ML estimates for materials that may not exist (not simulated directly):

* CaY5Al2 (I4/mmm, tetragonal): ML-r²SCAN predicted band gap 0.0 eV
* Ca3Sr3Sb2P4 (P-62m, hexagonal): ML-r²SCAN+rVV10 mean electron mass 0.26 m_e
* monolayer GeS/In(001) interface: ML-r²SCAN+rVV10 unrelaxed work of separation 0.5 J/m²
* CaSb2O6 (calcium metaantimonate) (P6_3/mcm, hexagonal): ML-DD-RSH-CAM with spin-orbit coupling predicted band gap 6.7 eV